ML estimates for known or invented materials (not calculations):

crystal  symmetry  theory  cohesive energy (E_coh) [eV per atom]
In4K8Cs3FrF24  No. 4  ML-r²SCAN  3.98